Machine-learning estimates, not calculations

Q: What does ML-predicted HSE give for the aluminum–cadmium complex (Al_Ge–Cd_Ge) in quartz-type germania (remark: shallow levels aren't counted)?
A: The (+/2+) double donor level above the valence band is 0.1 eV.

Task: estimate the ML-HSE result for the nitrogen–cobalt complex (N_O–Co_i) in monoclinic gallium(III) oxide (remark: shallow levels aren't counted).
Answer: (3+/4+) transition level above the valence band 0.51 eV

Task: estimate the estimated HSE result for B on Zr's site next to In on Zr's site in monoclinic ZrO2 in P21/c (remark: shallow levels aren't counted).
Answer: (+/2+) double donor level below the conduction band 4.95 eV

Task: estimate the ML-HSE result for Ta on Si's site next to Ti on Hf's site in HfSiO4 in I41/amd.
Answer: binding energy (positive means attraction) for (Ta_Si–Ti_Hf)[0] from Ta_Si[+] + Ti_Hf[-] 0.78 eV

Task: estimate the ML-HSE result for Si on Zr's site next to interstitial Co in HfZrO4 in Pc (an ordered alloy) (remark: shallow levels aren't counted).
Answer: (+/2+) double donor level above the valence band 2.86 eV

Q: What does ML-estimated HSE give for migration of the tantalum interstitial in diamond-cubic germanium in No. 227 (q = +1)?
A: The migration barrier is 1.43 eV.

Q: What does surrogate r²SCAN give for Cl migration by the vacancy mechanism in InP in F-43m (zinc-blende, on P's site, paired with a vacancy of P, charge +1)?
A: The migration barrier is 2.16 eV.

Q: What does estimated HSE give for Mg on Sn's site next to Zn on Sn's site in rutile SnO2 in P42/mnm (remark: shallow levels aren't counted)?
A: The (0/+) donor level above the valence band is 0.26 eV.

Task: estimate the ML-r²SCAN result for Co migration by the interstitial mechanism in YF3 in Pnma (orthorhombic, charge 0).
Answer: migration barrier 0.77 eV

Q: What does surrogate HSE give for the arsenic–carbon complex (As_O–C_i) in α-quartz silicon dioxide?
A: The binding energy (positive means attraction) for (As_O–C_i)[3-] from As_O[-] + C_i[2-] is -0.23 eV.

Task: estimate the ML-predicted HSE result for the aluminum–selenium complex (Al_Sc–Se_O) in cubic scandia in No. 206 (remark: shallow levels aren't counted).
Answer: (0/2+) transition level below the conduction band 3.93 eV

Q: What does estimated HSE give for interstitial C next to interstitial H in ZrSiO4 in I41/amd (remark: shallow levels aren't counted)?
A: The (3+/5+) transition level above the valence band is 2.12 eV.

Q: What does ML-estimated HSE give for In on Si's site next to interstitial Be in 3C-SiC in F-43m?
A: The binding energy (positive means attraction) for neutral defects is 3.15 eV.

Task: estimate the ML-estimated HSE result for P on O's site next to interstitial Cl in MgO in Fm-3m (remark: shallow levels aren't counted).
Answer: (0/+) donor level below the conduction band 4.11 eV

Q: What does estimated r²SCAN give for migration of the barium interstitial in ordered zinc blende Si0.5Ge0.5 in No. 216 (q = +2)?
A: The migration barrier is 1.6 eV.

Task: estimate the estimated HSE result for the rhenium–tellurium complex (Re_Al–Te_As) in cubic aluminum arsenide.
Answer: binding energy (positive means attraction) for (Re_Al–Te_As)[+] from Re_Al[0] + Te_As[+] 0.36 eV

Q: What does surrogate HSE give for the sodium–phosphorus complex (Na_Zn–P_Zn) in ZnTe (zinc telluride) in No. 216?
A: The binding energy (positive means attraction) for (Na_Zn–P_Zn)[2-] from Na_Zn[-] + P_Zn[-] is -0.01 eV.

Task: estimate the ML-HSE result for As on O's site next to S on O's site in alpha-Al2O3 in R-3c.
Answer: binding energy (positive means attraction) for neutral defects 0.67 eV

Q: What does ML-r²SCAN give for diffusion of silicon-site nitrogen via silicon vacancies in diamond-cubic silicon in No. 227 (q = +2)?
A: The migration barrier is 2.72 eV.

Task: estimate the surrogate HSE result for the hafnium–sodium complex (Hf_In–Na_i) in c-indium(III) oxide.
Answer: binding energy (positive means attraction) for (Hf_In–Na_i)[2+] from Hf_In[+] + Na_i[+] -0.32 eV

Task: estimate the estimated HSE result for the silver–iron complex (Ag_Ga–Fe_Ga) in wurtzite gallium(III) nitride in No. 186.
Answer: binding energy (positive means attraction) for (Ag_Ga–Fe_Ga)[+] from Ag_Ga[+] + Fe_Ga[0] 0.32 eV

Task: estimate the surrogate HSE result for the iron–fluorine complex (Fe_Cu–F_i) in cuprite copper(I) oxide (remark: shallow levels aren't counted).
Answer: (-/0) acceptor level above the valence band 1.84 eV

Q: What does surrogate HSE give for Ag on Ga's site next to a vacancy of As in zinc-blende GaAs in F-43m?
A: The binding energy (positive means attraction) for Fermi level in the middle of the gap is 1.6 eV.

Task: estimate the estimated r²SCAN result for Ag migration by the interstitial mechanism in HfO2 in Pca21 (polar orthorhombic, charge +2).
Answer: migration barrier 1.71 eV

Task: estimate the ML-estimated r²SCAN result for diffusion of iridium-site phosphorus via iridium vacancies in fcc iridium in No. 225.
Answer: migration barrier 1.61 eV

Task: estimate the estimated HSE result for the carbon–calcium complex (C_S–Ca_Mo) in 2H-molybdenum disulphide in No. 194.
Answer: binding energy (positive means attraction) for neutral defects 1.43 eV

Task: estimate the ML-predicted HSE result for F on As's site next to a vacancy of In in CuAu-I ordered InGaAs2 in P-4m2 (an ordered alloy) (remark: shallow levels aren't counted).
Answer: (0/+) donor level above the valence band 0.03 eV

Q: What does ML-predicted HSE give for the chlorine–gallium complex (Cl_P–Ga_P) in zinc blende gallium(III) phosphide in No. 216?
A: The binding energy (positive means attraction) for neutral defects is 2.3 eV.

Q: What does surrogate HSE give for the indium–indium complex (In_Si–In_Si) in sinoite (disilicon dinitride oxide)?
A: The binding energy (positive means attraction) for (In_Si–In_Si)[-] from In_Si[-] + In_Si[0] is 0.23 eV.

Task: estimate the surrogate HSE result for migration of the nitrogen interstitial in bixbyite yttria in No. 206 (q = -1).
Answer: migration barrier 1.72 eV

Q: What does surrogate HSE give for the complex formed by Na on the Sn site and Re on the Sn site in alpha-tin monoxide in P4/nmm?
A: The binding energy (positive means attraction) for Fermi level in the middle of the gap is 0.71 eV.

Q: What does estimated r²SCAN give for diffusion of silicon-site tungsten via silicon vacancies in fluorite-type nickel disilicide in No. 225?
A: The migration barrier is 2.13 eV.